# Estimates from a network trained on simulations for known or invented materials

At the ML-r2SCAN meta-GGA level, a neutral V(N) center in cubic Hf7Ta2Zr4N5 in #225 (N-rich limit) shows a defect formation enthalpy ΔHf of 4.09 eV.
At the ML-r2SCAN meta-GGA level, a neutral V(Te) center in orthorhombic Li8Sb2Te in #71 (Te-rich limit) shows a defect formation enthalpy ΔHf of 4.14 eV.
According to ML-r²SCAN+rVV10, a neutral V(Pb) center in orthorhombic PbS in #62 (Pb-rich limit) has a defect formation enthalpy ΔHf of 2.78 eV.
According to ML-r2SCAN meta-GGA, a neutral V(Ta) center in orthorhombic Cu2Ta3S6 in #36 (Ta-rich limit) has a defect formation enthalpy ΔHf of 3.83 eV.
At the ML-r2SCAN meta-GGA level, a neutral V(Np) center in monoclinic K2CaNpSe4 in #10 (Np-rich limit) shows a defect formation enthalpy ΔHf of 7.78 eV.
According to ML-r2SCAN meta-GGA, a neutral V(Bi) center in tetragonal BaSr2BiN in #123 (Bi-rich limit) has a defect formation enthalpy ΔHf of 3.59 eV.
According to ML-r2SCAN meta-GGA, a neutral V(O) center in tetragonal Ba3TiO5 in #140 (O-rich limit) has a defect formation enthalpy ΔHf of 6.07 eV.
At the ML-r2SCAN meta-GGA level, a neutral V(La) center in tetragonal La3Ge7Pd6Pt4 in #115 (La-rich limit) shows a defect formation enthalpy ΔHf of 4.63 eV.
At the ML-r2SCAN meta-GGA level, a neutral V(Eu) center in monoclinic EuB2S4 in #14 (Eu-rich limit) shows a defect formation enthalpy ΔHf of 4.24 eV.
At the ML-r2SCAN meta-GGA level, a neutral V(Si) center in orthorhombic Y2SiSe in #63 (Si-rich limit) shows a defect formation enthalpy ΔHf of 2.61 eV.
At the ML-r2SCAN meta-GGA level, a neutral N vacancy in HfNb5N10 in Amm2 (N-rich) shows a defect formation enthalpy ΔHf of -0.78 eV.
At the ML-r2SCAN meta-GGA level, a neutral V(Ba) center in orthorhombic BaAu10In2 in #69 (Ba-rich limit) shows a defect formation enthalpy ΔHf of 3.59 eV.
At the ML-r2SCAN meta-GGA level, a neutral V(Ca) center in tetragonal CaIrGa6 in #123 (Ca-rich limit) shows a defect formation enthalpy ΔHf of 2.89 eV.
According to ML-r2SCAN meta-GGA, a neutral V(N) center in rhombohedral Li2CaZr2N4 in #166 (N-rich limit) has a defect formation enthalpy ΔHf of 3.72 eV.
According to ML-r2SCAN meta-GGA, a neutral V(Sc) center in orthorhombic Sc10Al6InCu2 in #18 (Sc-rich limit) has a defect formation enthalpy ΔHf of 1.28 eV.
According to ML-r2SCAN meta-GGA, a neutral V(Li) center in trigonal Li6Co4Cu3Ag3Ir6 in #156 (Li-rich limit) has a defect formation enthalpy ΔHf of 1.06 eV.
According to ML-r2SCAN meta-GGA, a neutral Ga vacancy in Ba2GaBiO in P21/m (Ga-rich) has a defect formation enthalpy ΔHf of 1.44 eV.
At the ML-r2SCAN meta-GGA level, a neutral V(Rh) center in cubic Zr6RhBi in #200 (Rh-rich limit) shows a defect formation enthalpy ΔHf of 3.72 eV.
According to ML-r2SCAN meta-GGA, a neutral V(Si) center in tetragonal ordered Hf0.5Zr0.5CuSi2Pd in #139 (Si-rich limit) has a defect formation enthalpy ΔHf of 1.20 eV.
According to ML-r2SCAN meta-GGA, a neutral Ru vacancy in YRu2 in P63/mmc (Ru-rich) has a defect formation enthalpy ΔHf of 1.69 eV.
At the ML-r2SCAN meta-GGA level, a neutral V(Ti) center in triclinic Zn4TiN4 in #2 (Ti-rich limit) shows a defect formation enthalpy ΔHf of 8.91 eV.
According to ML-r2SCAN meta-GGA, a neutral V(Se) center in orthorhombic CdSeO3 in #62 (Se-rich limit) has a defect formation enthalpy ΔHf of 5.26 eV.
At the ML-r2SCAN meta-GGA level, a neutral La vacancy in LaCu2In in Fm-3m (La-rich) shows a defect formation enthalpy ΔHf of 1.49 eV.
According to ML-r2SCAN meta-GGA, a neutral V(B) center in tetragonal Mg2CaBN3 in #123 (B-rich limit) has a defect formation enthalpy ΔHf of 5.13 eV.